This document contains no calculations or measurements, only machine-learned estimates of what each named method would give. Some random noise has been added.

Note that the ML-estimated r2SCAN interface segregation energy (referenced to the dopant inside the semiconductor, negative if the best interface site attracts it) for TaNi2 (relaxed from COD 1522278) on SiGe(001) with one Ti atom in an interstitial position at the interface (remark: an idealized interface) is -2.2 eV.
ML-estimated HSE06 puts the pairing energy (isolated neutral defects minus neutral pair, positive if bound) for the nearest-neighbour pair of Au occupying one Si site and one Bi atom in place of a host Si atom in Si at about 1.3 eV.
The binding energy (cost of moving the two defects far apart, all species neutral) that ML-estimated HSE06 assigns to Na substituting for Si and H substituting for Ge in adjacent positions in the SiGe (F-43m) lattice is 2.5 eV.
Evaluating the binding energy (drop in energy from two distant neutral defects to one neutral pair) for a complex of one As atom in place of a host S atom and an adsorbed Zn atom at nearest-neighbour separation in monolayer WS2 with ML-estimated HSE06 gives 2.2 eV.
We consider the TaRu (relaxed from COD 1523017)/Ge(001) interface with interstitial Ti (remark: an idealized interface), for which the ML-estimated r2SCAN interface segregation energy (referenced to the dopant inside the semiconductor, negative if the best interface site attracts it) is about -2.16 eV.
The table lists the ML-estimated HSE06 neutral complex binding energy for the 1NN complex of the S_P substitutional defect with one Te atom in place of a host P atom in InP as about 0.4 eV.
Result for the Ni(001)/N-ended TaN(11-21) (ε-TaN structure) boundary decorated with 3.8e14 atoms/cm² of Cr (remark: this method has passed no lab check, and failed one on pairs that react), ML-estimated r2SCAN+rVV10 level, work of separation (relaxed, with the impurity staying on whichever surface gives the lower energy): 3.2 J/m².
For a film of Nb(110) on Pb-ended PbTiO3(100) (tetragonal perovskite structure) with 3.1e14 S atoms per square centimetre at the interface (remark: not checked against measurements), the ML-estimated r2SCAN relaxed separation work (lower of the values for leaving the impurity on the film or on the substrate) is 0.0 J/m2.
Question: For As on a host lattice site at the boundary between SiGe(001) and a film of Gd (remark: an idealized interface), what is the segregation energy (negative when the best interface site is more stable than a site inside the semiconductor) in ML-estimated r2SCAN? Answer: -3.3 eV.
